crystal	theory	remark	electron barrier from the first layer into the second [eV]
Ge0.875Sn0.125/Si0.375Ge0.625 on Si(001)	ML-HSE06+SOC	this method failed a lab check	-0.03
junction between InGaAs (18.75% In) and InAlAs (25% In) (substrate: GaAs₀.₇₅Sb₀.₂₅(001))	ML-HSE06+SOC	this method failed a lab check	0.62
AlP/In0.25Al0.3125Ga0.4375As on Ge(110)	ML-HSE06+SOC	this method failed a lab check	0.30
junction between Al₀.₀₆₂₅Ga₀.₉₃₇₅As₀.₅P₀.₅ and InGaP (75% In) (substrate: GaAs(001))	ML-HSE06+SOC	this method failed a lab check	-0.32
junction between AlGaAs (37.5% Al) and AlAsP (37.5% P) (substrate: InP(001))	ML-HSE06+SOC	this method failed a lab check	-0.14
junction between CdMgSe (31.25% Cd) and HgZnSe (37.5% Hg) (substrate: GaAs(001))	ML-HSE06+SOC	this method failed a lab check	-0.87
junction between HgMgSe (68.75% Hg) and Zn₀.₃₁₂₅Mg₀.₆₈₇₅Se₀.₃₁₂₅Te₀.₆₈₇₅ (substrate: Al₀.₆₂₅Ga₀.₃₇₅Sb(001))	ML-HSE06+SOC	this method failed a lab check	1.70
In0.875Ga0.125As0.8125P0.1875/InAs0.8125P0.1875 on GaAs(001)	ML-HSE06+SOC	this method failed a lab check	-0.01
junction between ZnO and MgZnO (18.75% Mg) (substrate: Al₀.₁₈₇₅Ga₀.₈₁₂₅N(0001))	ML-HSE06+SOC	this method failed a lab check	0.25
junction between AlN and CdZnO (6.25% Cd) (substrate: AlN(0001))	ML-HSE06+SOC	this method failed a lab check	-1.58
junction between In₀.₈₁₂₅Ga₀.₁₈₇₅As₀.₅P₀.₅ and Zn₀.₃₇₅Cd₀.₁₈₇₅Mg₀.₄₃₇₅S₀.₄₃₇₅Se₀.₅₆₂₅ (substrate: InP(110))	ML-HSE06+SOC	this method failed a lab check	0.44
In0.1875Al0.3125Ga0.5As/GaP on GaAs(001)	ML-HSE06+SOC	this method failed a lab check	-0.12
junction between Si₀.₁₂₅N₀.₈₇₅ and In₀.₂₅Al₀.₄₃₇₅Ga₀.₃₁₂₅As₀.₅P₀.₅ (substrate: GaAs(110))	ML-HSE06+SOC	this method failed a lab check	-0.11
ZnSe/Hg0.5625Zn0.4375S0.8125Te0.1875 on GaAs(001)	ML-HSE06+SOC	this method failed a lab check	-1.14
Zn0.0625Cd0.9375Te/CdTe on CdTe(001)	ML-HSE06+SOC	this method failed a lab check	-0.01
GaSb/InAs0.75P0.1875Sb0.0625 on InP0.5625Sb0.4375(110)	ML-HSE06+SOC	this method failed a lab check	-0.84